# ML estimates for real and hypothetical materials (not first-principles results)

MgK2SiO4 (Pca2_1) was studied in ML-r2SCAN, where its elastic shear modulus equals 31.5 GPa.
Within ML-r2SCAN, SeOClF (P2_1) is found to have an elastic shear modulus of 5.7 GPa.